Approximate values: calculated results with some random noise added.

Q: What is the approximate r2SCAN with HSE06 band edges hole barrier for the 4H-SiC(0001)/BePd interface (remark: this method failed its lab check)? A: about 1.3 eV.
Density functional theory with approximate HSE06 hybrid DFT puts the metastable transition level below conduction band (+5/+4) for S on O's site next to interstitial Li in monoclinic HfO2 (P21/c) (remark: S_O–Li_i(+5) may not be converged; a level of S_O–Li_i may be missing) at 3.18 eV.
[approximate r2SCAN+rVV10 with HSE06 band edges] The conduction offset (film less substrate) for the 4H SiC(101̄0)/cubic CsPbF₃(100) heterojunction is 0.6 eV.
Using approximate r2SCAN+rVV10, we find that the unrelaxed work of separation for monolayer GeS on NiSi2(110) is about 0.0 J/m².
Approximate r2SCAN+rVV10 with HSE06 band edges predicts the valence offset (film less substrate) for the cubic GaSb(110)/rhombohedral GeTe(112̄0) heterojunction to be 0.4 eV.
Note on a pair made of a carbon atom occupying a gallium lattice site and a carbon atom occupying a nitrogen lattice site in wurtzite gallium mononitride (P6₃mc, #186): transition level above valence band (+1/0) with approximate HSE06 hybrid DFT is 1.0 eV.
If you need the binding energy (positive if they attract) (C_N(+1) + Li_Ga(0) → C_N–Li_Ga(+1)) for a pair made of a carbon atom occupying a nitrogen lattice site and a lithium atom occupying a gallium lattice site in wurtzite gallium mononitride (remark: C_N–Li_Ga can rearrange into a lower defect), approximate r2SCAN meta-GGA gives about 2.24 eV.
[approximate r2SCAN+rVV10 with HSE06 band edges] The valence offset (film less substrate) for the trigonal Te(101̄0)/TiO₂(100) [P4₂/mnm] heterojunction is 3.00 eV.
Question: For Fm-3m Rh2P(100) on P63/mmc WS2(0001) (remark: this method failed a lab check: a barrier's change between two metals on one substrate), what is the hole barrier in approximate r2SCAN+rVV10 with HSE06 band edges? Answer: 1.0 eV.
Our approximate r2SCAN meta-GGA estimate of the energy relative to the main interface site (in place of P, in the fourth atomic layer of InP) for O substituting for As or P at the In₀.₅Ga₀.₅As/InP(001) interface (1.43×10¹⁴ per cm²) is about -0.03 eV.
The entry for the AlP₀.₇₅Sb₀.₂₅/GaAs heterojunction on a (001) GaAs substrate records the approximate HSE06 + spin-orbit coupling electron barrier from the first layer into the second as 0.09 eV.
Here the binding energy (positive if they attract) (between neutral defects) for Te on As's site next to a vacancy of As in zinc-blende GaAs (F-43m) (remark: the host may rearrange around Te_As–v_As(0); Te_As–v_As can rearrange into a lower defect; v_As can rearrange into a lower defect) is given by approximate HSE06 hybrid DFT as about 0.89 eV.
For a pair made of a carbon atom occupying an oxygen lattice site and a calcium atom occupying an aluminum lattice site in sapphire (aluminum(III) oxide), the approximate HSE06 hybrid DFT binding energy (positive if they attract) (between neutral defects) is about 2.33 eV.
In approximate HSE06 hybrid DFT, the segregation energy (from the interior of InP) associated with Zn substituting for Ga or In at the In₀.₅Ga₀.₅As/InP(001) interface (1.43×10¹⁴ per cm²) is -0.2 eV.
This section concerns a pair made of an oxygen atom occupying a carbon lattice site and a phosphorus atom occupying a silicon lattice site in 3C-carborundum, whose binding energy (positive if they attract) (between neutral defects) in approximate HSE06 hybrid DFT is 1.1 eV.
When the 6H-SiC(0001̄)/α-FeSi₂ interface (remark: this method failed its lab check) is treated with approximate r2SCAN with HSE06 band edges, the electron barrier is 0.7 eV.
